# Output of a DFT surrogate

When the interface between PdTe and c-BN(001) is calculated with ML-r2SCAN with HSE06 band edges (remark: this method failed a lab check), the Schottky barrier to the conduction band is 3.45 eV.
When the interface between Y3Si5 and SiGe(001) is calculated with ML-r2SCAN with HSE06 band edges (remark: this method failed a lab check), the Schottky barrier to the conduction band is 0.44 eV.
We ran ML-r2SCAN with HSE06 band edges on the interface between SrSi and ZnO(10-10) (remark: this method failed a lab check) and found that its Schottky barrier to the conduction band is -0.37 eV.
We ran ML-r2SCAN with HSE06 band edges on TiN on Ge(111) (remark: this method failed a lab check) and found that its Schottky barrier to the conduction band is 0.65 eV.
We ran ML-r2SCAN with HSE06 band edges on the interface between Mg3La and ZnTe(001) (remark: this method failed a lab check) and found that its Schottky barrier to the conduction band is 0.69 eV.
When the interface between TiRh3 and 4H-SiC(0001) is calculated with ML-r2SCAN with HSE06 band edges (remark: this method failed a lab check), the Schottky barrier to the conduction band is 1.55 eV.
We ran ML-r2SCAN with HSE06 band edges on Ti3Sb on N-terminated diamond(001) (remark: this method failed a lab check) and found that its Schottky barrier to the conduction band is 3.44 eV.
We ran ML-r2SCAN with HSE06 band edges on the interface between ScNi2 and Si(001), with interfacial Be (remark: this method failed a lab check) and found that its Schottky barrier to the conduction band is 0.37 eV.
When the interface between YIn3 and β-Ga2O3(-201) is calculated with ML-r2SCAN with HSE06 band edges (remark: this method failed a lab check), the Schottky barrier to the conduction band is -0.17 eV.
When the interface between MgAu and diamond(111) is calculated with ML-r2SCAN with HSE06 band edges (remark: this method failed a lab check), the Schottky barrier to the conduction band is 4.25 eV.
When the interface between Zr2Cu and α-Ga2O3(11-20) is calculated with ML-r2SCAN with HSE06 band edges (remark: this method failed a lab check), the Schottky barrier to the conduction band is 0.20 eV.
We ran ML-r2SCAN with HSE06 band edges on the interface between Cu2Sb and Si(110), with interfacial La (remark: this method failed a lab check) and found that its Schottky barrier to the conduction band is 0.48 eV.
We ran ML-r2SCAN with HSE06 band edges on the interface between Sc3Si5 and AlN(10-10) (remark: this method failed a lab check) and found that its Schottky barrier to the conduction band is 2.30 eV.
When the interface between Mg2Au and GaSb(110) is calculated with ML-r2SCAN with HSE06 band edges (remark: this method failed a lab check), the Schottky barrier to the conduction band is 0.37 eV.
When TiIr on Si(001), with segregated Te is calculated with ML-r2SCAN with HSE06 band edges (remark: this method failed a lab check), the Schottky barrier to the conduction band is 0.32 eV.
When PtSi on GaN(000-1) is calculated with ML-r2SCAN with HSE06 band edges (remark: this method failed a lab check), the Schottky barrier to the conduction band is 0.70 eV.